Rough figures, taken from calculations and perturbed at random

## monoclinic HfO2 in P21/c, Lu on Hf's site next to interstitial Li
approximate HSE results
remark: some electrons of Lu_Hf–Li_i(-1) may be the host's own
binding energy of the complex (Lu$_{Hf}^{-}$ + Li$_{i}^{0}$ → (Lu$_{Hf}$–Li$_{i}$)$^{-}$, positive = bound): 0.11 eV

## SiC in F$\bar{4}$3m, No. 216, interstitial P (P$_{i}$) diffusion, 3C, charge state +3
approximate r²SCAN results
remark: In r2SCAN a form with the displaced host atom further from the guest, or the host further rearranged, lies up to 0.5 eV below the lowest compact form
E$_{m}$ (3D): 1.45 eV

## Al$_{2}$O$_{3}$ in C2/m, No. 12, interstitial Br (Br$_{i}$) diffusion, θ-phase, charge state -1
approximate r²SCAN results
remark: In r2SCAN a form with the displaced host atom further from the guest, or the host further rearranged, lies up to 0.5 eV below the lowest compact form
migration barrier along [0 1 0]: 1.53 eV

## hexagonal GaN, Be$_{Ga}$-Vac$_{Ga}$
approximate HSE results
remark: Be_Ga–v_Ga(+1) can rearrange into a lower defect; the host may rearrange around Be_Ga–v_Ga(+1); Be_Ga–v_Ga can rearrange into a lower defect
binding energy of the complex (Be$_{Ga}^{0}$ + Vac$_{Ga}^{+}$ → (Be$_{Ga}$–Vac$_{Ga}$)$^{+}$, positive = bound): 0.52 eV